F-43m GaN(110) on P4/nmm WO3(001) by ML-r2SCAN+rVV10 with HSE06 band edges → valence offset (film less substrate) 1.5 eV
F-43m BeSe(110) on Cmcm CaSO4(001), fit 2 by ML-r2SCAN+rVV10 with HSE06 band edges → valence offset (film less substrate) 3.0 eV
trigonal CaI₂(0001)/cubic Si(110) stack, fit 3 by ML-r2SCAN+rVV10 with HSE06 band edges → valence offset (film less substrate) -1.7 eV
cubic C(110)/trigonal La₂O₃(0001) stack by ML-r2SCAN+rVV10 with HSE06 band edges → valence offset (film less substrate) 1.2 eV